None of the values below was calculated or measured; each is a machine-learned estimate of what the named method would yield. Some random noise has been added.

In estimated r2SCAN+rVV10, the relaxed film-substrate work of separation associated with the Ta(110)-on-δ-MoN-type MoN(10-10) interface carrying 7.8 C atoms per square nanometre (remark: this method has passed no lab check, and failed one on pairs that react) is 2.5 J/m2.
Property: interfacial dopant segregation energy; system: substitutional Si on the Ge site at the interface between Os and Ge(001) (remark: an idealized interface); estimated r2SCAN value: about -0.1 eV.
The estimated HSE06 prediction for the defect-pair binding energy (all species neutral, positive for attraction) of the 1NN complex of the Ba_Ge substitutional defect with one Pd atom in place of a host Ge atom in germanium is 1.6 eV.
For an extra N atom between lattice sites at the SiGe(001) face beneath a layer of Sc5Si3 (Mn5Si3 type) (remark: an idealized interface), we find the estimated r2SCAN energy of segregation (dopant at the optimal interface site minus dopant in the semiconductor) to be about -2.5 eV.
For a system consisting of an interstitial Ti atom at the VPt2 (relaxed from COD 1538092)/Si(110) interface (remark: an idealized interface), the estimated r2SCAN segregation energy (dopant energy at the best interface site minus that inside the semiconductor) is about -3.1 eV.
The estimated r2SCAN+rVV10 prediction for the relaxed work of adhesion of Os(0001) on Ta2C(01-12) (anti-CdI2 structure) with a sheet density of 1.3e15 Cl atoms per cm² where the two meet (remark: this method has passed no lab check, and failed one on pairs that react) is about 1.5 J/m².
The estimated HSE06 functional places the complex binding energy (sum of the two neutral formation energies minus that of the neutral pair) for a single Pd atom replacing Si and a substitutional Ca atom side by side in Si at 1.70 eV.
The short answer is that the estimated r2SCAN segregation energy (final minus initial energy as the dopant leaves the semiconductor interior for the best interface site) for the Ga_Si substitutional defect at the interface of Eu on SiGe(001) (remark: an idealized interface) is -1.6 eV.
Method: estimated HSE06; property: total complex binding energy (summed formation energies of the neutral constituents minus that of the neutral cluster); structure: a vacant site bordered by two N and one Sn in substitutional positions in Si; value: 5.7 eV.
The estimated r2SCAN data give the minimum segregation energy (interface minus semiconductor interior, at the most favourable site) for an extra H atom between lattice sites at the plane of contact between CaGe and Ge(001) (remark: an idealized interface) as -2.4 eV.
Modelling Zr(0001) in contact with TiSi(110) (FeB structure) across an interface containing an amount of C equivalent to 0.80 ML (remark: this method has passed no lab check, and failed one on pairs that react) with estimated r2SCAN+rVV10, one finds that the relaxed work of separation is 2.59 J/m².
We report the estimated HSE06 defect-defect binding energy for Ag at a site normally held by Sn next to the Cu_Sn substitutional defect in SnO2 (remark: all defects neutral) as about 0.7 eV.
Using estimated HSE06, we find that the binding energy (energy released when two neutral defects form a neutral pair) for Ba on the Ge sublattice next to substitutional Au in germanium is 1.2 eV.
The dopant segregation energy (positive if the dopant prefers the semiconductor interior to every interface site) obtained with estimated r2SCAN for the Mn_i defect at the SiGe(001) face beneath a layer of Os (remark: an idealized interface) is about -2.30 eV.
When the first-neighbour pair formed by one Pt atom in place of a host Mo atom and the Ag adatom in monolayer MoSe2 is treated with estimated HSE06, the binding energy (cost of moving the two defects far apart, all species neutral) is 1.65 eV.
